These calculated values have been blurred a little, so none is exact

HfZrO4 (Pc), F on O's site next to a vacancy of O, an ordered alloy
functional: approximate HSE
transition level above valence band (+2/+1): 4.27 eV

monoclinic ZrO₂, complex of a Cl-for-O substitution and a Ta-for-Zr substitution
functional: approximate HSE
binding energy (positive if they attract) (Cl_O(+1) + Ta_Zr(+1) → Cl_O–Ta_Zr(+2)): -0.55 eV

bixbyite Y₂O₃ (Ia3̄), interstitial Ga diffusion, charge state +3
functional: approximate HSE
migration barrier (in all three dimensions): 1.51 eV

HfSiO4 (I41/amd), B migration by the interstitial mechanism, zircon-type, charge +3
functional: approximate r²SCAN
migration barrier (along [0 0 1]): 0.68 eV

orthorhombic Si₂N₂O (Cmc2₁), interstitial H diffusion, charge state +1
functional: approximate HSE
migration barrier (along [0 0 1]): 1.95 eV

wurtzite GaN (P6₃mc), complex of a F-for-N substitution and a Ge-for-Ga substitution
functional: approximate HSE
binding energy (positive if they attract) (between neutral defects): 0.79 eV

c-Si, complex of an Au substitutional and Li at an interstitial site
functional: approximate HSE
transition level above valence band (+1/0): 0.32 eV

wurtzite AlN (P63mc), C on N's site next to Y on Al's site
functional: approximate HSE
transition level below conduction band (0/-1): 3.02 eV

cubic In₂O₃, complex of a C-for-O substitution and F at an interstitial site
functional: approximate HSE
remark: C_O–F_i(+2) can rearrange into a lower defect; the host may rearrange around C_O(+4); F_i can rearrange into a lower defect
binding energy (positive if they attract) (C_O(+4) + F_i(-1) + e⁻ → C_O–F_i(+2)): 1.6 eV

beta-Si₃N₄, complex of an Al-for-Si substitution and a C-for-N substitution
functional: approximate HSE
binding energy (positive if they attract) (Al_Si(-1) + C_N(+1) → Al_Si–C_N(0)): -0.13 eV

4H-SiC, complex of a Ge-for-Si substitution and a P-for-Si substitution
functional: approximate HSE
binding energy (positive if they attract) (Fermi level at the conduction band's bottom): -0.02 eV

beta-Ga₂O₃ (C2/m), complex of a Ca-for-Ga substitution and a Sn-for-Ga substitution
functional: approximate HSE
binding energy (positive if they attract) (Ca_Ga(0) + Sn_Ga(+1) → Ca_Ga–Sn_Ga(+1)): 0.01 eV